Estimates, from a fitted model

Columns: ML-estimated E_g [eV]; ML-estimated formation enthalpy [eV/atom]; ML-estimated melting point [kelvins]
Ce0.92Fe0.08O2 | 2.83 -3.62 2565
CeFO0.2S0.8 | 2.10 -3.50 2029
Na0.1Li0.9F | 12.16 -3.18 1002
Cr3O12Rb2Zn2 (P213, #198) | 2.22 -1.87 954
Cs2CuH4O2S2 | 2.70 -1.02 649
CsPrSe4Sn | 2.03 -1.35 1224
K3Ta2As0.98Sb0.02Se11 | 1.57 -0.78 915
Cs2Li2Ti0.2Ge0.8O4 (P-1) | 4.66 -2.13 1124
Re0.9Ga0.1SSe | 1.02 -0.54 1496
DyF3Se3Sr3 | 2.83 -3.15 1700
Pb0.2Sr0.8Se | 2.05 -1.88 1805
Al0.84TlIn0.16S2 (I-42d) | 2.72 -0.92 1059
Er0.95Lu0.05In3S6 | 1.25 -1.13 1352
Sn0.55Ge1.45O4 | 4.20 -1.97 1597
Na1.9Cs0.1O | 3.27 -1.43 1193
As2CsRbSe8 | 1.89 -0.50 707